None of the values below was calculated or measured; each is a machine-learned estimate of what the named method would yield. Some random noise has been added.

For a complex of a vacancy left by a missing N atom and Cd on the B sublattice at nearest-neighbour separation in bulk hexagonal BN, the association energy (energy released on pairing, with all species neutral) at the ML-predicted HSE06 level of theory is about 6.69 eV.
For a defect pair in SiGe (F-43m) with a single N interstitial next to a single O interstitial, ML-predicted HSE06 gives the pair dissociation energy (energy needed to split the neutral pair into isolated neutral defects) as 1.7 eV.
Estimated relaxed adhesion energy (work per area to split the interface, minimized over which surface keeps the impurity) for the Rh(111)/β-gallia-type Ga2O3(100) interface after the addition of 0.39 ML of H (remark: not checked against measurements) (ML-predicted r2SCAN): 0.42 J/m2.
Within the ML-predicted HSE06 approximation, the neutral-state binding energy for Cd occupying one Ca site in the first coordination shell of one Cu atom in an interstitial position in fluorite CaF2 takes the value 1.21 eV.
The ML-predicted HSE06 data give the binding energy (energy released when two neutral defects form a neutral pair) for a single Fe atom replacing Si directly beside one Cu atom in place of a host Si atom in Si as about 0.7 eV.
With ML-predicted HSE06, the pair binding energy (energy of the isolated neutral defects minus that of the neutral pair) for interstitial Au and the Mg_W substitutional defect on neighbouring sites in bulk 2H-WS2 is 1.5 eV.
What does ML-predicted HSE06 give for the binding energy (separated minus paired, all defects neutral) of the first-neighbour pair formed by F at an interstitial site and the Au interstitial in Ge? 1.48 eV.
